A fitted model's guesses for real and hypothetical materials (not calculations)

[ML-r2SCAN] C4H6O2S2 in P-1: high-frequency relative permittivity = 3.00
[ML-r²SCAN and HSE06] chromium tin oxide CrSn7O16 in C2: high-frequency relative permittivity = 4.38
[ML-r²SCAN+U and PBEsol+U] magnesium tungsten sulfide MgW2S6 in Cc: high-frequency relative permittivity = 8.4
[ML-r²SCAN and r²SCAN+rVV10] Sc2TeS2 in R3m: high-frequency relative permittivity = 8.6
[ML-r²SCAN and r²SCAN+rVV10] sodium phosphide NaP2 in Pc: high-frequency relative permittivity = 6.51
[ML-r2SCAN] Ca7Si7MoO24 in P3m1: high-frequency relative permittivity = 3.00
[ML-r²SCANh] CuZn3Ti4O12 in R3: high-frequency relative permittivity = 5.19
[ML-HSE06] Sr6Mg3B6RuO20 in P-1: high-frequency relative permittivity = 3.16
[ML-HSE06] calcium yttrium iron oxide Ca2YFeO5 in P2_1/c: high-frequency relative permittivity = 3.75
[ML-r2SCAN] CuBeZnGaSe4 in I-4: electronic part of the relative permittivity at the r²SCAN level = 7.33
[ML-HSE06] GaPoBr in Pnnm: high-frequency relative permittivity = 6.70
[ML-HSE06] MoONH in P3m1: high-frequency relative permittivity = 7.87
[ML-r2SCAN] sodium bismuth gallium selenide Na2BiGaSe4 in P2/c: high-frequency relative permittivity = 7.54
[ML-r2SCAN] Li4CrVTe2O12 in P1: high-frequency relative permittivity = 5.28
[ML-HSE06] C4H6O6Mg in P21/c: high-frequency relative permittivity = 2.55
[ML-r2SCAN] CaZrO3 (calcium zirconate) in Pnma: electronic part of the relative permittivity at the r²SCAN level = 4.28